formula & space group & method & static dielectric constant κ \\
\hline
CsMgSiO$_3$(OH) & P2$_1$, monoclinic & ML-r²SCANh & 6.6 \\